Learned estimates of DFT results for real and hypothetical materials (not simulated directly).

Calculations on CaIn2SnBi2 in Fmmm, No. 69 with ML-HSE06 hybrid DFT yield a predicted band gap of 0.00 eV.
With ML-HSE06 hybrid DFT, we obtain for B4Si13O32 in P1, No. 1 a predicted band gap of 7.27 eV.
Calculations on TeIn4Pd5 in P4/mmm with ML-HSE06 hybrid DFT yield a predicted band gap of 0.00 eV.
Calculations on NaRhGeO4 in P4122, No. 91 with ML-G0W0 with spin-orbit coupling yield a predicted band gap of 3.75 eV.
Calculations on CsKAgAs in P21/m, No. 11 with ML-HSE06 hybrid DFT yield a predicted band gap of 1.69 eV.
Calculations on ordered CuGaSe0.5S1.5 in C2, No. 5 with ML-DD-r2SCANH with spin-orbit coupling yield a predicted band gap of 1.97 eV.
Calculations on Cu2SiSe3 in Cmc21, No. 36 with an ML model of an optimally tuned hybrid with spin-orbit coupling yield a predicted band gap of 1.68 eV.
With ML-HSE06 hybrid DFT, we obtain for Pb3BiNiNb3O13 in P1, No. 1 a predicted band gap of 2.72 eV.
Calculations on LiVF4 in P21/c, No. 14 with ML-HSE06 hybrid DFT yield a predicted band gap of 3.50 eV.
Calculations on C2H8AsHg2Cl in P21/c, No. 14 with ML-HSE06 hybrid DFT yield a predicted band gap of 3.02 eV.
Calculations on CaLa2InN in P4/mmm with ML-HSE06 hybrid DFT yield a predicted band gap of 0.00 eV.
Calculations on Sr18As11H3 in I-4, No. 82 with ML-HSE06 hybrid DFT yield a predicted band gap of 1.90 eV.